About these data: all values are estimated by a machine-learned model of the named method and are neither calculated nor measured. Some random noise has been added.

For one Ag atom in an interstitial position at the interface of SiGe(110) with an overlayer of IrSi (remark: an idealized interface), the dopant segregation energy expected from ML-estimated r2SCAN is -2.1 eV.
The table lists the ML-estimated HSE06 total binding energy (neutral cluster relative to all its separate neutral parts, positive if bound) for a vacancy whose nearest neighbours include two Sb and two B in silicon as about 4.98 eV.
This section concerns Bi(0001) bonded to HfSi2(111) (C49 structure) with H at an areal density of 9.6 nm^-2 in between (remark: this method has passed no lab check, and failed one on pairs that react), whose work of adhesion (energy per area to part the interface into relaxed surfaces, leaving the impurity where the energy is lower) in ML-estimated r2SCAN+rVV10 is 0.32 J/m2.
Method: ML-estimated r2SCAN; property: interfacial segregation energy; structure: N at a site normally held by Si at the junction of NiSb and Si(001) (remark: an idealized interface); value: -1.8 eV.
With exchange and correlation described by ML-estimated r2SCAN+rVV10, the separation energy per unit area (after relaxation, impurity kept on the side that minimizes the energy) for an interface holding 3.1e14 atoms/cm² of O between Pd(001) and Sr-ended orthorhombic perovskite-type SrSnO3(010) (remark: this method failed a lab check: a work of adhesion's change between two substrates) is 0.9 J/m².
For the interface segregation energy (lowest-energy interface site minus semiconductor bulk site) for a single Al interstitial placed at the amorphous SiO2-on-Si(001) interface (remark: an idealized interface; a learned potential made the glass), the ML-estimated r2SCAN value is -0.77 eV.
ML-estimated HSE06 | a complex of one Cu atom in an interstitial position and a single O atom replacing C at nearest-neighbour separation in SiC (F-43m) (remark: all defects neutral) | pair binding energy | 1.47 eV
In the case of Y2SiO5(-111) (X2 oxyorthosilicate structure) covered first with O impurities at 7.9e14 cm⁻² and then with Au(111) (remark: this method failed a lab check: a work of adhesion's change between two substrates), the film-substrate work of separation (including relaxation, with the impurity remaining on the surface where it is more stable) from ML-estimated r2SCAN+rVV10 is 1.21 J/m2.
Method: ML-estimated HSE06; property: defect-pair binding energy (all species neutral, positive for attraction); structure: a single Y atom replacing Si as a nearest neighbour of a single Sc interstitial in SiGe (F-43m); value: 2.9 eV.
For the work of separation after relaxation for Pd(001)/rock salt-type TiN(001) with 7.0 atoms/nm² of S between film and substrate (remark: this method has passed no lab check, and failed one on pairs that react), the ML-estimated r2SCAN+rVV10 value is about 1.5 J/m2.
If you need the pair stabilization energy (energy saved by combining two neutral defects into a neutral complex) for a single Hf interstitial paired with an interstitial Ag atom at nearest-neighbour distance in SiC (F-43m), ML-estimated HSE06 gives 2.2 eV.
Next is As substituting for Se paired with interstitial N at nearest-neighbour distance in bulk 2H-WSe2, where ML-estimated HSE06 puts the binding energy (drop in energy from two distant neutral defects to one neutral pair) at 0.1 eV.
Estimated segregation energy (minimum dopant energy over interface sites minus its energy within the semiconductor) for the Ti2Pd3/Si(001) interface with As on a host lattice site (remark: an idealized interface) (ML-estimated r2SCAN): -0.75 eV.
The ML-estimated r2SCAN relaxed work of separation (impurity left on the energetically preferred surface) for the Os(0001)/C-ended tungsten carbide-type WC(0001) boundary decorated with P at an areal density of 9.1 nm^-2 (remark: not checked against measurements) is about 2.3 J/m².
For a system consisting of a complex of a single Ni interstitial and one Re atom in place of a host Ga atom at nearest-neighbour separation in InGaAs2 (P-4m2), the ML-estimated HSE06 complex binding energy (sum of the two neutral formation energies minus that of the neutral pair) is 0.90 eV.
Within the ML-estimated r2SCAN approximation, the solute segregation energy (energy with the dopant at its preferred interface site less that with it in the semiconductor) for Sb substituting for Si located at the SiGe(001)/Sc3Si5 boundary (remark: an idealized interface) takes the value -1.5 eV.
